crystal; symmetry; system; functional; remark; result
SSeV; Imma, no. 74; -; ML-optB86b-vdW; -; E_form -0.82 eV atom⁻¹
TaPd₃/ZnTe(001) metal-semiconductor junction; -; -; ML-r2SCAN with HSE06 band edges; this method failed a lab check; Schottky barrier to the conduction band 1.34 eV
Ga₀.₅Pr₀.₅O₁.₂₉N₀.₁₄/4H-SiC; -; -; ML-r2SCAN with hybrid band edges; "a learned potential made the glass; this method failed a lab check; 4f levels left out"; conduction-band offset ΔE_c (barrier for electrons) -0.09 eV
HNaO₁₀P₃Rh(101̄) surface; C2/c, no. 15; from the bulk band edges; ML-r2SCAN+U; -; ionization energy 6.95 eV
CuPt₅Zn₄; P4/mmm, no. 123; -; ML-r2SCAN; -; B_0 202 GPa
orthorhombic Cu₂SnTe₃(010) on a hexagonal InGaO₃(101̄0) substrate, coincidence cell 3; -; -; ML-r2SCAN+rVV10; this method failed a lab check; W_sep 0.57 J/m^2
crystalline AlYN₂ on HfO₂, with 7 interfacial O atoms per nm²; -; -; ML-r2SCAN; a learned potential made the glass; unrelaxed W_ad 3.75 J/m^2
ZrS₂ monolayer/Ni(100) interface; -; -; ML-r2SCAN+rVV10; -; work per unit area to rigidly separate the interface 2.08 J/m^2
K2V2Ga5AsO16; I-4c2; (110) surface, from the bulk band edges; ML-r2SCAN; -; ionization energy 7.38 eV
Li₃SnTe₃; P2₁/c, no. 14; -; ML-DD-RSH-CAM with spin-orbit coupling; -; estimated band gap 2.20 eV
BiMg₄Sn₇(110) surface; I4̄3m, no. 217; -; ML-r2SCAN; -; surface energy γ 0.41 J/m^2
Ba₁₂NiO₂₈Ru₃; P1, no. 1; -; ML-r2SCAN; -; G 28.7 GPa
NaBa3Ga2InAs2O5; I-4m2; (116) surface; ML-r2SCAN; -; ionization energy 3.43 eV
CsF₄H₂Hg₂K; Pmmm, no. 47; -; ML-r2SCAN+rVV10; -; B_0 34.5 GPa
FPS₃; Pc, no. 7; -; ML-r2SCAN+rVV10; -; estimated band gap 2.60 eV
crystalline AlTc on amorphous Al2O3; -; -; ML-r2SCAN; "a learned potential made the glass; this method failed a lab check"; gate electrode EWF 4.31 eV
LaO₆TeY; P1̄, no. 2; -; ML-r2SCAN; -; optical dielectric constant calculated with r2SCAN 3.74
As₂Ca₂Zn(011) surface; Ibam, no. 72; -; ML-r2SCAN; -; surface energy γ 0.68 J/m^2
Si₀.₉₆₈₇₅Ge₀.₀₃₁₂₅/Si₀.₆₅₆₂₅Ge₀.₃₄₃₇₅ heterojunction, pseudomorphic on Si₀.₆₈₇₅Ge₀.₃₁₂₅(001); -; -; ML-HSE06 with spin–orbit coupling; this method failed a lab check; valence band step from Si₀.₆₅₆₂₅Ge₀.₃₄₃₇₅ to Si₀.₉₆₈₇₅Ge₀.₀₃₁₂₅ -0.19 eV
BNi₄Pm(101̄0) surface; P6/mmm, no. 191; -; an ML model of the study of adsorption in HSE06 (starting from r2SCAN's structures); -; adsorption energy E_ads of S at the HSE06 level -2.94 eV
Ni(001) on N-ended Ta2N(−12−11) (ε-Fe2N structure); -; -; ML-r2SCAN+rVV10; this method failed a lab check; W_sep 4.02 J/m^2
BaCa₂Cr₂O₈; C2, no. 5; -; ML-r2SCAN+U; -; effective hole mass 8.4 m0
Mg₄Mn₄Ni₄Pd₃Si; R3̄m, no. 166; -; ML-r2SCAN; -; plasma frequency 5.05 eV
AlAs0.75P0.25/Hg0.0625Mg0.9375S on GaAs(001); -; -; ML-HSE06 with spin–orbit coupling; this method failed a lab check; conduction band step from AlAs₀.₇₅P₀.₂₅ to Hg₀.₀₆₂₅Mg₀.₉₃₇₅S -0.01 eV
CuRbSe₃Zr(100) surface; P2₁/m, no. 11; -; ML-r2SCAN+rVV10; -; surface energy γ 0.41 J/m^2
Au₅SnZn(110) surface; P4/mmm, no. 123; -; ML-RPBE; -; E_ad of N using RPBE 1.98 eV
K₂PdZn₂; P3̄m1, no. 164; -; ML-r2SCAN; -; B_0 14.7 GPa
ZnS/In0.25Al0.75As0.75Sb0.25 on InP(001); -; -; ML-HSE06 with spin–orbit coupling; this method failed a lab check; conduction band step from ZnS to In₀.₂₅Al₀.₇₅As₀.₇₅Sb₀.₂₅ 0.49 eV
amorphous Zr58W36Al6; -; -; ML-r2SCAN; "a learned potential made the glass; the modulus is about 15% above a fully relaxed glass's"; Young's modulus of elasticity 96 GPa
F₂GeIn₂O₄(001) surface; Pnma, no. 62; from the bulk band edges; ML-r2SCAN; -; ionization energy 8.73 eV
O₁₄ScTi₃V₅; C2/m, no. 12; -; ML-HSE06; -; estimated band gap 1.15 eV
F₂O₂PRb; Pnma, no. 62; -; ML-r2SCAN; without LO-TO splitting; highest-frequency Γ mode without LO–TO splitting 1267 1/cm